compound & space group & case & functional & result \\
\hline
trigonal UNa$_{2}$Se$_{3}$ & P$\bar{3}$1m & (10$\bar{1}$2) face & ML-r2SCAN meta-GGA & r²SCAN adsorption energy of H$_{2}$O -0.71 eV \\
Li3Cu13 & Im-3m & (111) surface & an ML model of the study of adsorption in HSE06 (starting from r2SCAN's structures) & adsorption energy E$_{ads}$ of CO calculated with the HSE06 hybrid functional -0.85 eV \\
(201) Zr$_{4}$AuAs surface & P4/mcc & - & ML-r2SCAN meta-GGA & E$_{ads}$(O) from r2SCAN -3.50 eV \\
Y4Co9Al24 & C2/m & (010) surface & ML-RPBE & adsorption energy of CO calculated with the RPBE functional -1.74 eV \\
(100) CdNi$_{2}$Ga surface & Pmma & - & ML-r2SCAN meta-GGA & E$_{ads}$(H) from r2SCAN -0.57 eV \\
cadmium silicon arsenide (CdSiAs$_{2}$) & I$\bar{4}$2d & (110) surface & ML-r2SCAN meta-GGA & E$_{ads}$(H) from r2SCAN 0.03 eV \\
Co2NiAl & P4/mmm & (112) surface & ML-RPBE & H adsorption energy (RPBE) -0.55 eV \\
(001) Sr$_{8}$Ni$_{3}$Pd$_{5}$Pt$_{4}$ surface & C2/m & - & ML-RPBE & C adsorption energy (RPBE) 3.14 eV \\
HfZrTiSi4SbSe & Pmm2 & (100) surface & an ML model of the study of adsorption in HSE06 (starting from r2SCAN's structures) & Cl adsorption energy (HSE06) -1.59 eV \\
Bi3Cr5O12 & Ia-3d & (211) surface & an ML model of the study of adsorption in HSE06 (starting from r2SCAN's structures) & adsorption energy E$_{ads}$ of OH calculated with the HSE06 hybrid functional -0.73 eV \\
(101) CaFe2O4-type strontium samarium oxide surface & - & - & ML-RPBE & O adsorption energy (RPBE) 1.28 eV \\
(001) LiLaBi$_{2}$ surface & P4/nmm & - & an ML model of the study of adsorption in HSE06 (starting from r2SCAN's structures) & adsorption energy E$_{ads}$ of OH calculated with the HSE06 hybrid functional -1.28 eV \\
(001) YbMoGaAl surface & Pnma & - & ML-RPBE & H adsorption energy (RPBE) -0.42 eV \\
Au7Hg & R-3m & (10-17) surface & ML-r2SCAN meta-GGA & E$_{ads}$(O) from r2SCAN 2.18 eV \\
Mn7Nd3O2 & I4/mmm & (001) surface & ML-r2SCAN meta-GGA & r²SCAN adsorption energy of OOH 1.75 eV \\
(10$\bar{1}$3) Mn$_{2}$Fe$_{3}$Ge$_{4}$ surface & P$\bar{3}$m1 & - & an ML model of the study of adsorption in HSE06+D4 (starting from r2SCAN's structures) & hydrogen adsorption energy E$_{ads}$ at the HSE06-D4 level -0.64 eV \\